Surrogate-model predictions

* orthorhombic titanium digermanide (010) grown on cubic cesium auride (100): estimated r2SCAN+rVV10 (remark: this method failed a lab check: work of separation) work of separation 1.2 J/m²